ML-r2SCAN+rVV10 with HSE06 band edges gives the 1L-arsenene/NiAl(110) interface (remark: this method failed a lab check) a Φ_Bn of 0.66 eV. ML-HSE06 with spin–orbit coupling gives the Zn0.3125Mg0.6875S0.0625Se0.9375/GaSb0.5625As0.4375 heterojunction grown on InP(001) (remark: this method failed a lab check) a conduction band lineup (GaAs0.4375Sb0.5625 measured from Zn0.3125Mg0.6875S0.0625Se0.9375) of -0.30 eV. ML-r2SCAN+rVV10 predicts that P63/mmc Pt2B(10-10) on Fm-3m CaS(100), fit 2 (remark: this method failed a lab check) has an ideal work of separation of 1.20 J/m^2. ML-r2SCAN+rVV10 with HSE06 band edges predicts that the Sr2SnS4(010) [Ama2]/MgAl2C2(0001) [P-3m1] interface has a valence band lineup (Sr2SnS4 measured from MgAl2C2) of -1.95 eV. ML-HSE06 gives Ta0.52Si0.48O2.26 glass (remark: a learned potential made the glass) a predicted energy gap including band tails of 5.04 eV. ML-r2SCAN+rVV10 predicts that monoclinic YSe2 (space group C2/m, no. 12) has an average electron effective mass of 0.39 m₀. ML-r2SCAN+rVV10 gives Si0.78Zr0.12Hf0.1O2 glass (remark: a learned potential made the glass) a formation energy of -3.10 eV per atom. ML-r2SCAN with HSE06's shift gives amorphous Nb47Fe23Ti18Si12 oxide (remark: a learned potential made the glass; this method failed a lab check) a predicted optical gap E_opt from Tauc extrapolation of 4.11 eV. ML-r2SCAN+rVV10 gives SnTe(110) [Fm-3m] on K2Te(111) [Fm-3m] (remark: this method failed a lab check) an ideal work of separation of 0.32 J/m^2. ML-HSE06, on the structure from r2SCAN gives Sr2AlSbO6 (space group I4/m) a high-frequency dielectric constant (HSE06) of 3.58. ML-r2SCAN predicts that Ca4AgTl (space group P4/mmm) has an intraband plasma frequency of 3.81 eV. ML-r2SCAN with HSE06 band edges gives RhO2 on a F-terminated diamond(111) substrate (remark: this method failed a lab check) a Φ_Bn of 2.48 eV. ML-r2SCAN+rVV10 with HSE06 band edges predicts that the 1L-GaTe/Ag(100) interface (remark: this method failed a lab check) has a Φ_Bn of 0.45 eV. ML-r2SCAN predicts that cubic Ba2AgIrO6 (space group Fm-3m, no. 225) has an enthalpy of formation of -1.65 eV per atom. ML-r2SCAN gives cubic Fe4Ni13Pt3 (space group Fm-3m, no. 225) an intraband plasma frequency of 4.67 eV. ML-HSE06 gives tetragonal Hf2Zr30N3O5 (space group P4/mmm, no. 123) a predicted electronic band gap of 0.00 eV. ML-r2SCAN predicts that Be4Se3S (space group R3m) has a direction-averaged coefficient of linear thermal expansion (CLTE) at 300 K of 7.2 ppm/K. ML-r2SCAN gives Si0.79Zr0.13Al0.08O1.96 glass (remark: a learned potential made the glass) a static relative permittivity ε_r of 4.97. ML-r2SCAN+U and HSE06 gives ZnIn3O8 (space group Iba2) a high-frequency dielectric constant of 3.99. ML-r2SCAN+rVV10 predicts that Sn0.66In0.23Ca0.11O1.78 glass (remark: a learned potential made the glass) has a density ρ of 6.32 g cm⁻³. ML-r2SCAN+rVV10 with HSE06 band edges predicts that the Cs2O(0001) [R-3m]/CaMg2N2(0001) [P-3m1] interface has a valence band lineup (Cs2O measured from CaMg2N2) of 1.11 eV. ML-r2SCAN predicts that crystalline RuC deposited on a-ZrO2 (remark: a learned potential made the glass) has an unrelaxed W_ad of 1.98 J/m^2. ML-r2SCAN predicts that PtSi on 4H-SiC(0001) has a γ_int of 1.35 J/m^2. ML-r2SCAN+rVV10 with HSE06 band edges predicts that the 1L-TiS3/NbS2 interface (remark: this method failed a lab check) has a Φ_Bn of 0.96 eV. ML-HSE06 with spin–orbit coupling gives Al0.875Ga0.125Sb/In0.1875Al0.8125As0.3125Sb0.6875 on InAs0.5P0.5(001) (remark: this method failed a lab check) a valence band lineup (Al0.875Ga0.125Sb measured from In0.1875Al0.8125As0.3125Sb0.6875) of 0.18 eV. ML-HSE06 with spin–orbit coupling predicts that the Ga0.4375In0.5625As/Al0.25Ga0.75As0.125Sb0.875 heterojunction grown on InP(001) (remark: this method failed a lab check) has a conduction band lineup (Al0.25Ga0.75As0.125Sb0.875 measured from In0.5625Ga0.4375As) of 0.95 eV. ML-r2SCAN with HSE06 band edges gives InP3 on an AlN(0001) substrate (remark: this method failed a lab check) a Φ_Bn of 2.23 eV. ML-r2SCAN with hybrid band edges gives amorphous Be0.5Zr0.5O1.09N0.27 on GaN (remark: a learned potential made the glass; this method failed a lab check) a CBO (Be0.5Zr0.5O1.09N0.27 relative to GaN) of 1.21 eV. ML-r2SCAN predicts that orthorhombic Tl2ZrO3 (space group Cmcm, no. 63) has a hole effective mass of 1.00 m₀. ML-r2SCAN+rVV10 gives amorphous Hf59Zr31Mg10 oxide (remark: a learned potential made the glass) a formation energy of -3.66 eV per atom. ML-r2SCAN+rVV10 with HSE06 band edges gives the 1L-TiS3/Cd(10-10) interface (remark: this method failed a lab check) a Φ_Bn of 0.17 eV. ML-r2SCAN gives tetragonal CaAlSn2 (space group I4/mmm, no. 139) an enthalpy of formation of -0.30 eV per atom.